Estimated by a model fitted to DFT

- Fm-3m ScSb(100) on P63/mmc SrIn2P2(0001): estimated r²SCAN+rVV10 (remark: this method failed a lab check: work of separation) work of separation per unit area 1.23 J/m^2
- IrO2(100) on top of Al(110): estimated r²SCAN+rVV10 work of separation per unit area 4.54 J/m^2
- TiAl3(112) on top of ZrB12(110): estimated r²SCAN+rVV10 work of separation per unit area 3.71 J/m^2
- GaAs(110) on top of MgAl2O4(100): estimated r²SCAN+rVV10 work of separation per unit area 1.87 J/m^2
- SrMg2Sb2(0001) on top of SiC2N4(111): estimated r²SCAN+rVV10 work of separation per unit area 1.09 J/m^2
- Co2MnGe(111) on top of ScAl3C3(0001): estimated r²SCAN+rVV10 (remark: this method failed a lab check: work of separation) work of separation per unit area 3.49 J/m^2
- Au(001) on WO3(010) (monoclinic tungsten trioxide structure): estimated r²SCAN+rVV10 (remark: this method failed a lab check: a work of adhesion's change between two substrates) interface separation energy 0.42 J/m^2
- Nb3Se4(11-20) on top of Cu(100): estimated r²SCAN+rVV10 work of separation per unit area 1.29 J/m^2
- Ti(0001) on top of LaH2(110): estimated r²SCAN+rVV10 work of separation per unit area 2.04 J/m^2
- Bi(0001) on top of GaAs(110): estimated r²SCAN+rVV10 (remark: this method failed a lab check: work of separation) work of separation per unit area 0.4 J/m^2
- PtTe2(0001) on top of InP(111)A: estimated r²SCAN+rVV10 (remark: this method failed a lab check: work of separation) work of separation per unit area 0.67 J/m^2
- Pt(111)/TiB(210): estimated r²SCAN+rVV10 (remark: this method has passed no lab check, and failed one on pairs that react) interface separation energy 5.37 J/m^2
- F-43m BN(110) on I-42d CuAlS2(110): estimated r²SCAN+rVV10 work of separation per unit area 1.13 J/m^2
- LuPd(100) on top of Sn(101): estimated r²SCAN+rVV10 work of separation per unit area 2.56 J/m^2
- LiO(0001) on top of NaF(100): estimated r²SCAN+rVV10 work of separation per unit area 0.74 J/m^2
- Fd-3m C(100) on P21/m TiS3(001): estimated r²SCAN+rVV10 work of separation per unit area 1.02 J/m^2
- I4/mmm MoSi2(001) on P4/nmm BaHfN2(001): estimated r²SCAN+rVV10 (remark: this method failed a lab check: work of separation) work of separation per unit area 0.92 J/m^2
- NbPd3(001) on top of Ba3P4(010): estimated r²SCAN+rVV10 (remark: this method failed a lab check: work of separation) work of separation per unit area 2.04 J/m^2
- CuS2(110) on top of YScO3(001): estimated r²SCAN+rVV10 (remark: this method failed a lab check: work of separation) work of separation per unit area 1.38 J/m^2
- PtSe2(0001) on top of TaS2(0001): estimated r²SCAN+rVV10 work of separation per unit area 0.36 J/m^2
- Pm-3m SmRh(111) on P-62m Pd2Si(0001): estimated r²SCAN+rVV10 work of separation per unit area 3.13 J/m^2
- TaRu(101) on top of IrSi(101): estimated r²SCAN+rVV10 work of separation per unit area 4.55 J/m^2
- AgMg(110)/Si-ended V3Si(111): estimated r²SCAN+rVV10 (remark: this method has passed no lab check, and failed one on pairs that react) interface separation energy 2.27 J/m^2
- Co(0001)/ZnTiO3(10−14): estimated r²SCAN+rVV10 (remark: this method failed a lab check: a work of adhesion's change between two substrates) interface separation energy 1.46 J/m^2